Output of a DFT surrogate for known or invented materials (not first-principles results).

When Ca₂Al₅Mo₅ in I4/mmm is calculated with ML-r2SCAN meta-GGA, the predicted VBM–CBM gap is 0.00 eV.
We ran ML-r²SCAN+rVV10 on Cs₂Y₂SeS₃ in P3m1 and found that its predicted VBM–CBM gap is 2.22 eV.
We ran ML-r2SCAN meta-GGA on Pd5Pt6Sb in Immm and found that its predicted VBM–CBM gap is 0.00 eV.
We ran ML-r2SCAN meta-GGA on LiThNSe in R3̄m and found that its predicted VBM–CBM gap is 2.31 eV.
When C₁₂H₂₀ClN₅ in I4₁/amd is calculated with ML-r²SCAN+rVV10, the predicted VBM–CBM gap is 4.18 eV.
We ran ML-r2SCAN meta-GGA on Mn₁₆Ni₄₇Be in Amm2 and found that its predicted VBM–CBM gap is 0.00 eV.
When Ba6FeAu3O11F2 in P-1 is calculated with ML-r²SCAN+U+rVV10, the predicted VBM–CBM gap is 2.09 eV.
We ran ML-r2SCAN meta-GGA on YMgTi₂Nb in C2 and found that its predicted VBM–CBM gap is 0.00 eV.
We ran ML-r²SCAN+U on Gd2YMg2ZnRh3O12 in P4122 and found that its predicted VBM–CBM gap is 1.91 eV.
We ran ML-r2SCAN meta-GGA on BaCd₃Sn₂Se₉S in P2₁ and found that its predicted VBM–CBM gap is 1.37 eV.
We ran ML-r2SCAN meta-GGA on NiCo₂Se₄ in C2/m and found that its predicted VBM–CBM gap is 0.00 eV.
We ran ML-r²SCAN+U on NaVF₄ in P2₁/c and found that its predicted VBM–CBM gap is 1.74 eV.
When InAl₂AsSb₂ in Imm2 is calculated with ML-r²SCAN+rVV10, the predicted VBM–CBM gap is 1.04 eV.
When Ti₂PdN in R3̄m is calculated with ML-r2SCAN meta-GGA, the predicted VBM–CBM gap is 0.00 eV.
We ran ML-GGA-PBEsol on Rh₄ZnGe₃ in Im3̄m and found that its predicted VBM–CBM gap is 0.00 eV.
When MgNiIn3 in Cmmm is calculated with ML-r2SCAN meta-GGA, the predicted VBM–CBM gap is 0.00 eV.